The following values are all machine-learning estimates of the named functional's results, rather than calculations or measurements. Some random noise has been added.

System: one Pt atom in an interstitial position added to a cluster of three As substituted next to a vacancy in diamond cubic Si (Fd-3m); functional: ML-HSE06; neutral-interstitial binding energy: 3.1 eV.
For a system consisting of the S3BiV complex in diamond-cubic germanium (Fd-3m, no. 227) (remark: all defects neutral), the ML-HSE06 total vacancy-dopant binding energy is 7.99 eV.
The ML-r2SCAN prediction for the dopant segregation energy (positive if the dopant prefers the semiconductor interior to every interface site) of the amorphous Y2O3/Si(001) interface with the Co_i defect (remark: an idealized interface; a learned potential made the glass) is -0.4 eV.
ML-HSE06 puts the pair binding energy (neutral charge states, negative if unbound) for one W atom adsorbed on the sheet immediately neighbouring an adsorbed Al atom in 1L-WSe2 at 0.56 eV.
Result for Br on Si's site next to interstitial C in zinc-blende SiGe (F-43m, an ordered alloy), ML-HSE06 level, association energy for neutral defects (energy released on pairing): about 1.42 eV.
Result for Ru(0001) deposited over 2.4e14 atoms/cm² of Mg on GeO2(0001) (quartz structure) (remark: not checked against measurements), ML-r2SCAN level, impurity-modified work of separation: about 0.7 J/m2.
Evaluating the relaxed work of adhesion for a film of V(110) on YOF(0001) (rhombohedral oxyfluoride structure) with 2.0e14 atoms/cm² of N at the interface (remark: this method failed a lab check: a work of adhesion's change between two substrates) with ML-r2SCAN+rVV10 gives 0.9 J/m2.
Within the ML-r2SCAN approximation, the minimum segregation energy (interface minus semiconductor interior, at the most favourable site) for an extra Ag atom between lattice sites placed at the amorphous Lu0.8Ti0.2O1.6-on-Si(001) interface (remark: an idealized interface; a learned potential made the glass) takes the value -0.9 eV.
For interstitial Al next to interstitial N in InGaZnO4 (P2/m, an ordered alloy), the complex binding energy (neutral defects, positive = bound) at the ML-HSE06 level of theory is about 3.4 eV.
Estimated interfacial dopant segregation energy for the Li (bcc)/Si(001) interface with Cr at an interstitial site (remark: an idealized interface) (ML-r2SCAN): -1.1 eV.
Our ML-HSE06 estimate of the capture energy (drop in energy on adding one neutral interstitial to the neutral cluster) for α-germanium containing interstitial Na attached to the Sb2V cluster is about 1.4 eV.
The ML-HSE06 result for the binding energy (positive if they attract) (between neutral defects) of a Co dopant on a Ge site paired with a Na interstitial in zinc-blende SiGe (atomically ordered alloy) is about 1.4 eV.
If ML-HSE06 is used for a nearest-neighbor Na_i–Li_i pair in Te1 Zn1, the resulting binding energy Eb (positive means attraction) for neutral defects is 1.0 eV.
Question: For the interface between V(110) and La2SiO5(-101) (X1 oxyorthosilicate structure) containing 3/4 ML of B (remark: not checked against measurements), what is the work of separation (relaxed, with the impurity staying on whichever surface gives the lower energy) in ML-r2SCAN? Answer: 0.9 J/m2.
Result for the Re(0001)/ZnO(10-10) (wurtzite structure) stack with 7.0 S atoms per square nanometre between the layers (remark: not checked against measurements), ML-r2SCAN level, relaxed separation work (lower of the values for leaving the impurity on the film or on the substrate): about 0.4 J/m2.
Next is the PtGe/Si(111) interface with the Se_Si substitutional defect (remark: an idealized interface), where ML-r2SCAN puts the interface segregation energy at -1.04 eV.
Going by ML-HSE06, the overall binding energy for a vacancy whose nearest neighbours include one In and three Se in α-Ge (remark: all defects neutral) should be 7.01 eV.
